Surrogate-model predictions (not first-principles results):

formula, space group, theory, spectral reflectance R(λ) at 650 nm [%]
V₃P₄, #115, ML-DFT-r2SCAN, 50.5
Mn₃Co₅, #65, ML-DFT-r2SCAN, 55.6
LaZrRu2, Fm-3m, ML-DFT-r2SCAN, 53.4
Hf7Zr9BiIr7Pd16, F-43m, ML-DFT-r2SCAN, 50.2
La₂Ir₃ZnNi₄, #115, ML-DFT-r2SCAN, 61.1
Mg₄Rh₃Pd, #139, ML-DFT-r2SCAN, 61.1
Sr₂Pd₇P₄, #199, ML-DFT-r2SCAN, 52.6
Sc₂Ir₄CuZn₃, #115, ML-DFT-r2SCAN, 60.3
LaMnFe, P-6m2, ML-DFT-r2SCAN, 58.5
La2Au4Si3P, P-4m2, ML-DFT-r2SCAN, 50.3
BaSr2In6, P6/mmm, ML-DFT-r2SCAN, 55.8
Sr₃La₉Ga₁₅Ir₈, #12, ML-DFT-r2SCAN, 52.0